Surrogate-model predictions (not first-principles results).

a-Sc0.57Ta0.43O1.93 / ML-r²SCAN (remark: a learned potential made the glass) / estimated E_g including tail states: 3.83 eV
a-SiAlOxNy (Si:Al = 94:6, O:N = 73:27) / ML-HSE (remark: a learned potential made the glass) / estimated E_g including tail states: 4.87 eV
a-Ge6Sb39Se55 / ML-r²SCAN+D3 (remark: a learned potential made the glass) / estimated band gap excluding tail states: 1.41 eV
a-Ga0.75Y0.25O1.5 / ML-r²SCAN (remark: a learned potential made the glass) / estimated E_g including tail states: 3.46 eV
amorphous Si56Ti44 oxide / ML-HSE (remark: a learned potential made the glass) / estimated E_g including tail states: 4.55 eV
a-Ga34Ge32S30Sb4 / ML-r²SCAN+D3 (remark: a learned potential made the glass) / estimated band gap excluding tail states: 1.58 eV
a-Sr0.56Si0.44O1.44 / ML-HSE (remark: a learned potential made the glass) / estimated E_g including tail states: 5.15 eV
amorphous Si88Al12 oxynitride with 38% N / ML-r²SCAN (remark: a learned potential made the glass) / estimated E_g including tail states: 3.76 eV
a-Mg0.37Si0.34Y0.25Ti0.04O1.505 / ML-r²SCAN (remark: a learned potential made the glass) / estimated E_g including tail states: 3.76 eV
amorphous Mg55Si27Y18 oxynitride with 20% N / ML-HSE (remark: a learned potential made the glass) / estimated E_g including tail states: 4.01 eV
a-S27Se73 / ML-r²SCAN+D3 (remark: a learned potential made the glass) / estimated band gap excluding tail states: 1.82 eV
a-Si0.85Ti0.15O2 / ML-HSE (remark: a learned potential made the glass) / estimated E_g including tail states: 5.29 eV
a-Ge12Sb21Se67 / ML-r²SCAN+D3 (remark: a learned potential made the glass) / estimated band gap excluding tail states: 1.53 eV
a-SiAlOxNy (Si:Al = 70:30, O:N = 72:28) / ML-HSE (remark: a learned potential made the glass) / estimated E_g including tail states: 4.76 eV
amorphous Ge32Sn24Se24Te20 / ML-HSE (remark: a learned potential made the glass) / estimated band gap excluding tail states: 1.43 eV
a-Ge20S17Se56Te7 / ML-HSE (remark: a learned potential made the glass) / estimated band gap excluding tail states: 2.34 eV
a-SiLaOxNy (Si:La = 66:34, O:N = 61:39) / ML-HSE (remark: a learned potential made the glass) / estimated E_g including tail states: 4.26 eV
a-AlSiYOxNy (Al:Si:Y = 62:32:6, O:N = 94:6) / ML-HSE (remark: a learned potential made the glass) / estimated E_g including tail states: 4.90 eV
a-As14Sb6Se80 / ML-HSE (remark: a learned potential made the glass) / estimated band gap excluding tail states: 1.96 eV
amorphous Sb72Zr15Mg13 oxynitride with 6% N / ML-r²SCAN (remark: a learned potential made the glass) / estimated E_g including tail states: 2.52 eV
amorphous Mg62Ti34Ta4 oxide / ML-r²SCAN (remark: a learned potential made the glass) / estimated E_g including tail states: 3.28 eV
amorphous Si69Y23Al8 oxide / ML-r²SCAN (remark: a learned potential made the glass) / estimated E_g including tail states: 4.75 eV
amorphous Ga33Ge23Se44 / ML-HSE (remark: a learned potential made the glass) / estimated band gap excluding tail states: 2.06 eV
a-SiSrMgOxNy (Si:Sr:Mg = 39:39:22, O:N = 67:33) / ML-HSE (remark: a learned potential made the glass) / estimated E_g including tail states: 3.39 eV